Estimates only: a machine-learned model predicted what each named method would give, and no value below is a calculation or measurement. Some random noise has been added.

The ML-predicted HSE06 result for the neutral-state binding energy of Ba at a site normally held by C as a nearest neighbour of an interstitial Cl atom in C is 3.0 eV.
Density functional theory with ML-predicted HSE06 puts the defect-pair binding energy (all species neutral, positive for attraction) for Pt occupying one Mg site and In occupying one Mg site side by side in rock-salt MgO at about 1.28 eV.
For the pair binding strength (energy by which the neutral pair lies below its separate neutral constituents) for SiC (F-43m) containing Te substituting for C and an interstitial Ag atom as nearest neighbours, the ML-predicted HSE06 value is 0.27 eV.
Applied to the first-neighbour pair formed by the Se_S substitutional defect and one Te atom in place of a host S atom in monolayer MoS2, ML-predicted HSE06 gives the pairing energy (isolated neutral defects minus neutral pair, positive if bound) as about 0.4 eV.
Using ML-predicted HSE06, we find that the defect binding energy (pair and separate parts all uncharged, positive means bound) for a complex of Y on the Si sublattice and an interstitial Ag atom at nearest-neighbour separation in β-Si3N4 is 4.9 eV.
The ML-predicted HSE06 number for the binding energy (drop in energy from two distant neutral defects to one neutral pair) of Co substituting for Al in the first coordination shell of an interstitial Na atom in zinc-blende AlAs is 0.8 eV.
The ML-predicted HSE06 neutral-state binding energy for a complex of a single Cu atom replacing Y and interstitial H at nearest-neighbour separation in bixbyite Y2O3 is about 4.8 eV.
For bixbyite In2O3 with one P atom in place of a host O atom sitting right next to P occupying one O site (remark: all defects neutral), ML-predicted HSE06 gives the defect-pair binding energy as -0.5 eV.
